Please note that all values here are machine-learned estimates of the indicated method's results, not actual calculations or measurements. Some random noise has been added.

Modelling substitutional S at the Si(001) face beneath a layer of RhGa (remark: an idealized interface) with ML-predicted r2SCAN, one finds that the interfacial segregation energy is -2.13 eV.
In the case of H at an interstitial site at the buried interface of Ru-covered Ge(110) (remark: an idealized interface), the segregation energy (minimum dopant energy over interface sites minus its energy within the semiconductor) from ML-predicted r2SCAN is -1.8 eV.
Property: work of separation; system: Au(001) bonded to rock salt-type TiN(001) with Cl impurities at 7.5e14 cm⁻² in between (remark: not checked against measurements); ML-predicted r2SCAN value: 0.3 J/m2.
What does ML-predicted HSE06 give for the neutral complex binding energy of the nearest-neighbour pair of a single H atom replacing C and one Sb atom in place of a host C atom in 3C-SiC? about 3.0 eV.
We consider one O atom in an interstitial position trapped by a single N4V defect in germanium (remark: all defects neutral), for which the ML-predicted HSE06 interstitial-to-cluster binding energy is about 1.9 eV.
The short answer is that the ML-predicted HSE06 pairwise binding energy for the S interstitial as a nearest neighbour of Br on a host lattice site in germanium (remark: all defects neutral) is 2.5 eV.
